ML-DFT-HSE06 gives CrCdSeS3 (No. 13) an estimated band gap of 0.35 eV. ML-DFT-HSE06 predicts that Y4Si2C (No. 64) has an estimated band gap of 0.00 eV. ML-DFT-HSE06 predicts that CsCe2AgSe4 (No. 63) has an estimated band gap of 2.32 eV. ML-DD-r2SCANH with spin-orbit coupling predicts that AgIn2AsSe2 (No. 119) has an estimated band gap of 0.54 eV. ML-DFT-HSE06 gives RhHBr (R-3m) an estimated band gap of 0.55 eV. ML-DD-r2SCANH with spin-orbit coupling gives BaBeBiH (No. 164) an estimated band gap of 1.05 eV. ML-DFT-HSE06 gives sodium titanium phosphate (NaTi2(PO4)3) (No. 148) an estimated band gap of 4.58 eV. ML-DFT-HSE06 gives ZnTaS4 (P2/m) an estimated band gap of 0.00 eV. ML-DFT-HSE06 gives Pt2ZnP (I-4m2) an estimated band gap of 0.00 eV. an ML model of an optimally tuned hybrid gives RbSmTe2 (No. 166) (remark: 4f levels left out) an estimated band gap of 2.39 eV. ML-DFT-HSE06 gives Ge3C4 (No. 136) an estimated band gap of 0.95 eV. ML-DD-r2SCANH with spin-orbit coupling gives Rb3AlBaO2F4 (No. 8) an estimated band gap of 6.99 eV.